Estimates for ideal, clean interfaces

We ran ML-estimated r2SCAN+rVV10 on P63/mmc Sc2O2S(0001) on Fm-3m HfO2(111) and found that its work per unit area to separate the interface into two free surfaces is 2.53 J m⁻². We ran ML-estimated r2SCAN+rVV10 on In(101) on Mg-ended KMgF3(001) (cubic perovskite structure) (remark: this method failed a lab check: a work of adhesion's change between two substrates) and found that its reversible work per unit area to separate the interface into two free surfaces is 0.31 J m⁻². We ran ML-estimated r2SCAN+rVV10 on P63/mmc AuSn(0001) on Fd-3m Si(110) (remark: this method failed a lab check: work of separation) and found that its work per unit area to separate the interface into two free surfaces is 2.18 J m⁻². We ran ML-estimated r2SCAN+rVV10 on Ni (100) on top of NiAs (10-10) and found that its work per unit area to separate the interface into two free surfaces is 3.24 J m⁻². We ran ML-estimated r2SCAN+rVV10 on Ti5Si3 (10-10) on top of SrF2 (110) (remark: this method failed a lab check: work of separation) and found that its work per unit area to separate the interface into two free surfaces is 1.42 J m⁻². When YGe3 (010) on top of ScSe (100) is calculated with ML-estimated r2SCAN+rVV10, the work per unit area to separate the interface into two free surfaces is 2.34 J m⁻². When In(101) on ZrSi(111) (FeB structure) is calculated with ML-estimated r2SCAN+rVV10 (remark: this method has passed no lab check, and failed one on pairs that react), the reversible work per unit area to separate the interface into two free surfaces is 1.64 J m⁻². We ran ML-estimated r2SCAN+rVV10 on Na (100) on top of SrS2 (112) (remark: this method failed a lab check: work of separation) and found that its work per unit area to separate the interface into two free surfaces is 1.41 J m⁻². We ran ML-estimated r2SCAN+rVV10 on CuSe2 (101) on top of K (110) and found that its work per unit area to separate the interface into two free surfaces is 1.42 J m⁻². We ran ML-estimated r2SCAN+rVV10 on Mo3B2 (110) on top of Ti5Si3 (10-10) and found that its work per unit area to separate the interface into two free surfaces is 5.6 J m⁻². When Cu3NbS4 (110) on top of LaTaO4 (001) is calculated with ML-estimated r2SCAN+rVV10, the work per unit area to separate the interface into two free surfaces is 0.96 J m⁻². We ran ML-estimated r2SCAN+rVV10 on P-3m1 CaCd2As2(0001) on Pnma CsPbBr3(010) and found that its work per unit area to separate the interface into two free surfaces is 0.58 J m⁻². When Mo2B (001) on top of CaGeN2 (001) is calculated with ML-estimated r2SCAN+rVV10 (remark: this method failed a lab check: work of separation), the work per unit area to separate the interface into two free surfaces is 3.59 J m⁻². We ran ML-estimated r2SCAN+rVV10 on Ni (100) on top of Ca2Ge (001) (remark: this method failed a lab check: work of separation) and found that its work per unit area to separate the interface into two free surfaces is 2.49 J m⁻². When Cmc21 BaMgF4(010) on Pnma PrScO3(100) is calculated with ML-estimated r2SCAN+rVV10, the work per unit area to separate the interface into two free surfaces is 0.98 J m⁻². We ran ML-estimated r2SCAN+rVV10 on WN (10-10) on top of MgGeP2 (001) (remark: this method failed a lab check: work of separation) and found that its work per unit area to separate the interface into two free surfaces is 1.28 J m⁻². When TmTl (100) on top of cubic La (100) is calculated with ML-estimated r2SCAN+rVV10, the work per unit area to separate the interface into two free surfaces is 2.43 J m⁻². We ran ML-estimated r2SCAN+rVV10 on Cmcm ZrSi2(021) on Fd-3m LiZn(111) and found that its work per unit area to separate the interface into two free surfaces is 1.67 J m⁻². We ran ML-estimated r2SCAN+rVV10 on Ni2Ge (100) on top of In (110) and found that its work per unit area to separate the interface into two free surfaces is 2.03 J m⁻². We ran ML-estimated r2SCAN+rVV10 on Co2FeSi (110) on top of Cu2SnS3 (010) (remark: this method failed a lab check: work of separation) and found that its work per unit area to separate the interface into two free surfaces is 2.5 J m⁻². When RuAl(110) on N-ended Ta2N(−12−11) (ε-Fe2N structure) is calculated with ML-estimated r2SCAN+rVV10 (remark: this method has passed no lab check, and failed one on pairs that react), the reversible work per unit area to separate the interface into two free surfaces is 3.98 J m⁻². We ran ML-estimated r2SCAN+rVV10 on CaPtO3 (110) on top of cubic C (100) and found that its work per unit area to separate the interface into two free surfaces is 3.48 J m⁻². We ran ML-estimated r2SCAN+rVV10 on Fe2B (211) on top of ZrN (100) and found that its work per unit area to separate the interface into two free surfaces is 2.79 J m⁻². When Pb (100) on top of Mo3Ge (100) is calculated with ML-estimated r2SCAN+rVV10, the work per unit area to separate the interface into two free surfaces is 2.38 J m⁻². We ran ML-estimated r2SCAN+rVV10 on ZrH2 (101) on top of CaTiO3 (010) (remark: this method failed a lab check: work of separation) and found that its work per unit area to separate the interface into two free surfaces is 1.54 J m⁻². We ran ML-estimated r2SCAN+rVV10 on YB12 (100) on top of monoclinic BiVO4 (010) (remark: this method failed a lab check: work of separation) and found that its work per unit area to separate the interface into two free surfaces is 2.27 J m⁻². When PtSb (10-11) on top of PbSe (100) is calculated with ML-estimated r2SCAN+rVV10 (remark: this method failed a lab check: work of separation), the work per unit area to separate the interface into two free surfaces is 0.98 J m⁻². We ran ML-estimated r2SCAN+rVV10 on WN (0001) on top of Ti (10-11) and found that its work per unit area to separate the interface into two free surfaces is 7.13 J m⁻². We ran ML-estimated r2SCAN+rVV10 on β-Co (110) on top of NdMg2 (111) and found that its work per unit area to separate the interface into two free surfaces is 3.22 J m⁻². When Pm-3m VTc(100) on Fm-3m Ir2P(100) is calculated with ML-estimated r2SCAN+rVV10, the work per unit area to separate the interface into two free surfaces is 6.04 J m⁻². We ran ML-estimated r2SCAN+rVV10 on CuSe2 (010) on top of Zr2Ni (211) and found that its work per unit area to separate the interface into two free surfaces is 4.18 J m⁻². We ran ML-estimated r2SCAN+rVV10 on Pnnm CuSe2(010) on I-42m Cu2ZnGeS4(001) (remark: this method failed a lab check: work of separation) and found that its work per unit area to separate the interface into two free surfaces is 0.47 J m⁻².